These calculated values have been blurred a little, so none is exact.

According to approximate HSE06, the energy of segregation from the silicon interior to the interface for substitutional Sb on Ge or Si sites at the Si0.5Ge0.5/Si(111) interface (1.95×10¹⁴ per cm²) (remark: the alloy is an ordered stand-in) equals about -0.03 eV.
We report the approximate r2SCAN migration energy (E_m) for three-dimensional transport for N hopping between interstitial positions in fcc Cu as 1.47 eV.
Modelling a La atom occupying a Hf lattice site adjacent to Cu in an interstitial position in monoclinic HfO2 (P21/c, no. 14) with approximate HSE06, one finds that the E_bind for neutral pair from neutral constituents (energy cost of separating the pair) is 4.81 eV.
The Schottky barrier Φ_n for Ag(111)/CaMoO4(001) (scheelite type), according to approximate r2SCAN+rVV10 with HSE06 band edges, is 0.42 eV.
Our approximate r2SCAN estimate of the partitioning energy (bulk Al0.25Ga0.75N minus bulk GaN) for interfacial Fe occupying Al or Ga lattice sites in the Al0.25Ga0.75N/GaN(0001) heterostructure (2.85×10¹⁴ per cm²) is -0.2 eV.
Turning to a Ti atom occupying a Hf lattice site adjacent to H in an interstitial position in monoclinic HfO2, the approximate HSE06 E_bind for neutral pair from neutral constituents (energy cost of separating the pair) amounts to 2.2 eV.
The table lists the approximate r2SCAN+rVV10 with HSE06 band edges valence band offset E_v(LiO) − E_v(ZnSnP2) for the P63/mmc LiO(0001)/I-42d ZnSnP2(101) heterojunction as 0.2 eV.
